Estimates, from a fitted model

In what follows, the ML-estimated formation enthalpy of PaO$_{4}$ is taken as -3.01 eV/atom.